Rough figures, taken from calculations and perturbed at random

Task: estimate the approximate r²SCAN result for nitrogen interstitial migration in diamond-cubic C (neutral, unpaired electrons: 1).
Answer: three-dimensional migration energy 1.81 eV

Task: estimate the approximate HSE result for the C_Ga-V_Ga complex in GaN.
Answer: complex binding energy (energy released on pairing) for neutral defects 3.68 eV

Q: What does approximate HSE give for the N_O-Si_Hf complex in ferroelectric orthorhombic HfO2?
A: The complex binding energy (energy released on pairing) for neutral defects is 0.93 eV.

Q: What does approximate HSE give for the Al_In-Mo_In complex in bixbyite In2O3 in Ia-3?
A: The (+1/+2) defect level above the top of the valence band is 2.47 eV.

Task: estimate the approximate r²SCAN result for vacancy-mediated molybdenum diffusion on the silver sublattice in Ag.
Answer: three-dimensional migration energy 0.85 eV

Q: What does approximate HSE give for Sn on Zn's site next to Sn on Zn's site in wurtzite ZnO in P63mc (remark: Sn_Zn–Sn_Zn(+4) may not be converged)?
A: The (+2/+4) defect level above the top of the valence band is 1.35 eV.

Q: What does approximate HSE give for P on Si's site next to a vacancy of Si in 4H-SiC in P63mc (remark: P_Si–v_Si can rearrange into a lower defect; v_Si can rearrange into a lower defect)?
A: The complex binding energy (energy released on pairing) for (P_Si–V_Si)⁻² formed from P_Si⁺¹ + V_Si⁻³ is 1.13 eV.

Q: What does approximate HSE give for vacancy-mediated lithium diffusion on the magnesium sublattice in MgO (-3 charge state) (remark: The guest and the vacancy have formal charges of one sign, so they may repel, and be kept together only by the definition)?
A: The three-dimensional migration energy is 1.26 eV.

Task: estimate the approximate HSE result for the Al_Ge-F_O complex in tetragonal GeO2.
Answer: complex binding energy (energy released on pairing) for EF at the CBM 0.62 eV

Task: estimate the approximate HSE result for C on Al's site in α-Al2O3 in R-3c.
Answer: (-1/0) defect level above the top of the valence band 5.54 eV

Q: What does approximate HSE give for carbon interstitial migration in Ge (neutral, unpaired electrons: 2)?
A: The three-dimensional migration energy is 0.29 eV.

Task: estimate the approximate HSE result for arsenic interstitial migration in bulk 2H-WSe2 (neutral, unpaired electrons: 1).
Answer: migration barrier in the (0 0 1) plane 0.7 eV

Task: estimate the approximate r²SCAN result for vacancy-mediated indium diffusion on the titanium sublattice in C54 TiSi2.
Answer: migration energy barrier along the [1 0 1] direction 4.72 eV

Task: estimate the approximate HSE result for the Hf_Si-Hf_Si complex in β-Si3N4 (remark: some electrons of Hf_Si–Hf_Si(-3) may be the host's own; some electrons of Hf_Si(-2) may be the host's own).
Answer: complex binding energy (energy released on pairing) for (Hf_Si–Hf_Si)⁻³ formed from Hf_Si⁻² + Hf_Si⁻¹ -0.07 eV

Q: What does approximate HSE give for the In_Ga-H_i complex in monoclinic Ga2O3?
A: The complex binding energy (energy released on pairing) for neutral defects is -0.49 eV.

Task: estimate the approximate HSE result for the Cl_O-Ge_Zr complex in monoclinic ZrO2.
Answer: complex binding energy (energy released on pairing) for neutral defects 2.26 eV

Task: estimate the approximate HSE result for the V_Cd-H_i complex in CdTe.
Answer: complex binding energy (energy released on pairing) for (V_Cd–H_i)⁺¹ formed from V_Cd⁰ + H_i⁺¹ 1.37 eV

Q: What does approximate HSE give for F on O's site next to a vacancy of Sn in rutile SnO2 in P42/mnm (remark: F_O–v_Sn(+2) can rearrange into a lower defect; the host may rearrange around F_O–v_Sn(+2); a lower state of F_O–v_Sn(+2) may be missing; F_O–v_Sn can rearrange into a lower defect; v_Sn(0) can rearrange into a lower defect; the host may rearrange around v_Sn(0); v_Sn can rearrange into a lower defect)?
A: The complex binding energy (energy released on pairing) for (F_O–V_Sn)⁺² formed from F_O⁺¹ + V_Sn⁰ + h⁺ is 3.11 eV.

Task: estimate the approximate HSE result for helium interstitial migration in wurtzite BeO (neutral).
Answer: migration energy barrier along the [0 0 1] direction 1.34 eV

Q: What does approximate HSE give for the Al_Si-S_O complex in α-quartz SiO2 in P3_221?
A: The complex binding energy (energy released on pairing) for (Al_Si–S_O)⁺² formed from Al_Si⁺¹ + S_O⁺¹ is 3.41 eV.

Q: What does approximate HSE give for the Ga_Al-N_i complex in AlN?
A: The complex binding energy (energy released on pairing) for (Ga_Al–N_i)⁻¹ formed from Ga_Al⁰ + N_i⁻¹ is 0.09 eV.

Q: What does approximate HSE give for C on P's site next to P on In's site in zinc-blende InP in F-43m?
A: The complex binding energy (energy released on pairing) for (C_P–P_In)⁻¹ formed from C_P⁻¹ + P_In⁰ is 0.31 eV.

Q: What does approximate HSE give for the Se_Si-Se_Si complex in Si?
A: The (0/+1) defect level above the top of the valence band is 0.76 eV.

Q: What does approximate HSE give for the P_Si-V_Hf complex in HfSiO4 in I4_1/amd (remark: P_Si–v_Hf can rearrange into a lower defect; v_Hf(-4) may not be converged)?
A: The complex binding energy (energy released on pairing) for (P_Si–V_Hf)⁻³ formed from P_Si⁺¹ + V_Hf⁻⁴ is 2.21 eV.